crystal  method  remark  work of separation per unit area [J m-2]
Fm-3m Pt(111) on Pm-3m CsPbF3(100)  ML-r²SCAN+rVV10  this method failed a lab check  0.68